| crystal | space group | system | theory | remark | result |
|---|---|---|---|---|---|
| trigonal Zn5Mn3 | P-3m1 | - | ML-r2SCAN | - | magnitude of the spin polarization at the Fermi level 0.9 % |
| cubic MoTa2As | Fm-3m | - | ML-r2SCAN | - | Poisson's ratio 0.343 |
| Hf3RhPd2Al3 | P-62m | - | ML-r2SCAN | - | Debye-averaged speed of sound 2.48 km s⁻¹ |
| monoclinic Ga5Ir2Np5 | C2/m | - | ML-r2SCAN | - | interband contribution to ε_2 at 0.75 eV 48.6 |
| orthorhombic Zr3Hf3PO5 | Pcca | - | ML-r2SCAN | - | intensity reflection coefficient at 650 nm 42.6 % |
| amorphous Si84P16 | - | - | ML-r2SCAN | a learned potential made the glass | average CN 5.5 |
| orthorhombic RuPa6Cl14 | Cmce | - | ML-r2SCAN | - | Debye temperature T_D 173 K |
| hexagonal Hf(10-11)/orthorhombic MoO3(100) junction | - | - | ML-r2SCAN+rVV10 | - | interface dipole -2.41 eV |
| Ni2Te3O8 | C2/c | - | ML-PBEsol | - | FM stabilisation energy against the most favourable competing order -11 meV per magnetic atom |
| orthorhombic Gd2H29C19N7O18 | C2221 | - | ML-r2SCAN+rVV10 | - | VB1–VB2 splitting 0.013 eV |
| orthorhombic C5H4N4Al | Ibam | - | ML-r2SCAN+rVV10 shifted to the HSE06 gap | - | 589 nm absorption coefficient due to k-conserving transitions 0.0 per μm |
| Li3Ca2Mn10Ge4Ir3 | P-4m2 | - | ML-r2SCAN | - | magnitude of the spin polarization at the Fermi level 1.1 % |
| orthorhombic ONiRhPd | Pmmm | - | ML-r2SCAN | - | resistivity × MFP, worst axis 20.6 ×10⁻¹⁶ Ω m² |
| InMo2O5 | C2/m | - | ML-r2SCAN+U | - | magnitude of the spin polarization at the Fermi level 3.4 % |
| tetragonal CeCaNa2F8 | I-4m2 | - | ML-r2SCAN shifted to the HSE06 gap | - | refractive index at 589 nm (E ⊥ c) 1.57 |
| rhombohedral Cs2TiI6O18 | R-3 | - | ML-r2SCAN | - | valence-band hole effective mass within the ab plane 5.8 m_e |
| trigonal Ag2RbSbS4 | P3221 | - | ML-r2SCAN+rVV10 shifted to the HSE06 gap | - | lowest photon energy with direct absorption coefficient α_dir ≥ 1 μm⁻¹ 1.98 eV |
| monoclinic CuNaO2 | C2/m | - | ML-r2SCAN | - | predicted minimum direct band gap 1.20 eV |
| Hg6Tl2Te | Fmmm | - | ML-r2SCAN+rVV10 | - | interband contribution to ε_2 at 1.25 eV 23.3 |
| orthorhombic NiP2F12 | Pmn21 | - | ML-r2SCAN+U+rVV10 | - | constant-volume specific heat capacity at 298 K 0.781 J g⁻¹ K⁻¹ |
| La2MoC2 | Pnma | - | ML-r2SCAN | - | intensity reflection coefficient at 450 nm 42.1 % |
| monoclinic Ni4CoMo | C2/m | neutral vacant Ni site, Ni-rich | ML-r2SCAN | - | change in total magnetic moment 0.02 μ_B |
| trigonal AuHg5Se5S | P3m1 | - | ML-r2SCAN+rVV10 | - | crystallographic density D_x 8.30 g/cm3 |
| orthorhombic Ni4V2Y4AsS2 | Pma2 | - | ML-r2SCAN | - | Pugh ratio (K/G) 1.93 |